Estimates, from a fitted model

Columns: ML-estimated energy gap [electron volts]; ML-estimated tensile modulus [gigapascals]
HfO1.05Se0.95: 2.52 145
BaCuSe0.8S0.2F: 2.92 72
NdMg3P3 (P6_3/mmc): 1.20 100
RbIn0.08Ge0.92Cl3: 3.32 16.5
MnP0.8Sb0.2Se3: 1.96 40.8
V3Co4Bi3P4O26: 2.00 108
Mg0.68Mn0.32SiN2: 4.27 248
AlIn6Te10: 1.14 32.3
GaO2: 4.29 220
K3Ga3Sn7Se20: 1.96 31.8
Ca0.8Cd0.2H2O2: 5.55 57
Cd0.1Zn0.9S: 3.39 82
Rb0.08HoTl0.92Te2: 1.04 48.9
LiP3H2O9: 7.98 53
Mg2C(NCl)2: 5.84 58
MgIr2O5: 0.68 209
FeGa2.9Al0.1: 0.41 174
Ca3Fe2I0.06Cl1.94O5: 2.09 102
MgZn1.4Cu0.6Te3: 2.11 48.2
K2Zn(MnO3)2: 1.95 87
Ba2ZnPAs: 1.11 58
Rb4BiAs3Se7: 1.08 25.4
CdSnP1.9N0.1: 1.02 79
Ge0.85Sn0.15Te: 0.60 47.3
CsMg2Nb3O10: 3.74 130
In4Se2.7S0.3: 0.71 46.1
Sr2SmNbO6: 3.86 172
Na0.15K0.85Ag2PS4: 2.91 38.2
Ge0.91Sn0.09Sb6Te10: 0.36 47.6
Cu2ZnSn0.61Ge0.39S4: 1.68 82
Rb2Te0.85Sn0.15Br6: 2.06 17.7
NaInS0.3Se1.7: 2.56 52